# ML estimates (not calculations)

Cmc21 MoP2(010) on Pnma LaYO3(100) by ML-r2SCAN+rVV10 with HSE06 band edges (remark: this method failed a lab check) → electron barrier 2.9 eV
Fm-3m Pt(111) on Pnma MoO3(100) by ML-r2SCAN+rVV10 with HSE06 band edges (remark: this method failed a lab check) → electron barrier 0.3 eV
trigonal Co2AlSi2 (11-20) on a tetragonal BiOF (001) substrate by ML-r2SCAN+rVV10 with HSE06 band edges (remark: this method failed a lab check) → electron barrier 0.6 eV
cubic LaMg (110) on an orthorhombic Na2PtO2 (010) substrate by ML-r2SCAN+rVV10 with HSE06 band edges (remark: this method failed a lab check) → electron barrier 1.0 eV
cubic Ni (100) on a hexagonal BN (0001) substrate by ML-r2SCAN+rVV10 with HSE06 band edges (remark: this method failed a lab check) → electron barrier 2.4 eV
hexagonal Ru (10-10) on an orthorhombic Y3GaO6 (110) substrate by ML-r2SCAN+rVV10 with HSE06 band edges (remark: this method failed a lab check) → electron barrier 2.2 eV
W (111) (Pm-3n) on a SnSe (010) (Cmcm) substrate by ML-r2SCAN+rVV10 with HSE06 band edges (remark: this method failed a lab check) → electron barrier 0.0 eV
monoclinic MoO2 (10-1) on a rhombohedral NaScO2 (10-14) substrate by ML-r2SCAN+rVV10 with HSE06 band edges (remark: this method failed a lab check) → electron barrier 3.8 eV